ML estimates

Within ML-r2SCAN+rVV10, the (112) surface of tetragonal CsIn2AsSe2 (space group #115) is found to have an ionisation energy of 4.9 eV.

The (22-1) surface of monoclinic Na3InS3 (space group #15) was studied in ML-r2SCAN+rVV10, where its ionisation energy equals 4.9 eV.

The (010) surface of orthorhombic Cs2PtSn2 (space group #63) was studied in ML-DFT (r2SCAN), where its ionisation energy equals 1.8 eV.

The (001) surface of triclinic Cs4Na24Y3Mo3S23 (space group #2) was studied in ML-DFT (r2SCAN), where its ionisation energy equals 1.9 eV.